## Zn₂SnSiP₄ (I4̄), aluminum replacing tin (AlSn)
ML-r2SCAN with HSE06 band edges results
remark: further charges may be stable
(0/-1) CTL above the VBM: 0.02 eV

## Ca2ZnN2 (I4/mmm), Li on Zn's site
ML-DD-RSH-CAM results
remark: further charges may be stable
(0/-1) CTL above the VBM: 0.58 eV

## Sc₂Nb₂WO₁₁ (P6̄m2), carbon replacing oxygen (CO)
ML-r2SCAN with HSE06 band edges results
remark: further charges may be stable
(0/-1) CTL above the VBM: 2.86 eV

## LiZnInSe₃ (Cm), lithium-site vacancy (VLi)
ML-DD-RSH-CAM results
remark: further charges may be stable
(0/-1) CTL above the VBM: 0.55 eV

## In2WO7 (C2/c), Mn on In's site
ML-HSE06 results
remark: further charges may be stable
(0/-1) CTL above the VBM: 2.19 eV

## K5Pr4Si4S16F (I-4), F vacancy
ML-DD-RSH-CAM results
remark: further charges may be stable; 4f levels left out
(0/-1) CTL above the VBM: 4.18 eV

## Ba2Ca(BO3)2 (C2/m), N on O's site
ML-DD-RSH-CAM results
remark: further charges may be stable
(0/-1) CTL above the VBM: 4.39 eV

## magnesium orthosilicate (Pnma), lithium replacing magnesium (LiMg)
ML-r2SCAN with HSE06 band edges results
remark: further charges may be stable
(0/-1) CTL above the VBM: 1.85 eV

## half-Heusler TaRuSb, tin replacing antimony (SnSb)
ML-r2SCAN with HSE06 band edges results
remark: further charges may be stable
(0/-1) CTL above the VBM: 0.00 eV

## PbRu(PO₄)₂ (C2/m), lead-site vacancy (VPb)
ML-HSE06 results
remark: further charges may be stable
(0/-1) CTL above the VBM: 0.34 eV

## BaGe₂Te₂Se₃ (I4₁/amd), selenium-on-barium antisite (SeBa)
ML-HSE06 results
remark: further charges may be stable
(0/-1) CTL above the VBM: 1.00 eV

## SrIn₂N₂ (P6₃/mmc), nitrogen-on-strontium antisite (NSr)
ML-HSE06 results
remark: further charges may be stable
(0/-1) CTL above the VBM: 0.77 eV